According to ML-r2SCAN+rVV10 and r2SCAN, Ba16HfSn7S32 (P1) has a largest clamped film e31f of 0.39 C/m².
At the ML-r2SCAN+rVV10 and r2SCAN level, HoTlTe$_2$ (P-42$_1$m) shows a largest clamped film e31f of 0.40 C/m².
At the ML-r2SCAN+U and HSE06 level, B$_2$AlCrO$_6$ (R3) shows a largest clamped film e31f of 0.39 C/m².
According to ML-r2SCAN+rVV10 and r2SCAN, FrGeCl$_3$ (R3m) has a largest clamped film e31f of 0.164 C/m².
According to ML-r2SCAN, CaZn$_3$O$_4$ (Cm) has a largest clamped film e31f of 1.88 C/m².
At the ML-r2SCAN+rVV10 and r2SCAN level, YAl$_8$ZnTeSe$_{13}$ (P1) shows a largest clamped film e31f of 0.300 C/m².
At the ML-r2SCAN level, LaAuTe (F-43m) shows a largest clamped film e31f of 0.49 C/m².
According to ML-r2SCAN+rVV10 and r2SCAN, K$_2$MgCdAs$_2$ (P-4m2) has a largest clamped film e31f of 0.104 C/m².
At the ML-r2SCAN level, Ba$_4$Al$_6$O$_{12}$Se (I-43m) shows a largest clamped film e31f of 0.37 C/m².
According to ML-r2SCAN, V$_4$Co$_5$Sb$_5$ (I-4) has a largest clamped film e31f of 2.08 C/m².
According to ML-r2SCAN, hexagonal Ag1 Dy3 S7 Sn1 (P6_3) has a largest clamped film e31f of 0.64 C/m².
According to ML-r2SCAN, Ti$_2$Mn$_2$Ir$_2$GeSi (P-4m2) has a largest clamped film e31f of 0.82 C/m².